Values estimated by a neural network for real and hypothetical materials:

Calculations on CaNb₂InGe in P4/nmm with ML-r2SCAN meta-GGA yield an ε_2 at 633 nm of 20.

Calculations on NbTa2Pt in Ama2 with ML-r2SCAN meta-GGA yield an ε_2 at 633 nm of 37.

With ML-r2SCAN meta-GGA, we obtain for Hf6OTa2 in P-1 an ε_2 at 633 nm of 22.

Calculations on Y4Ni3Ga in Pmm2 with ML-r2SCAN meta-GGA yield an ε_2 at 633 nm of 18.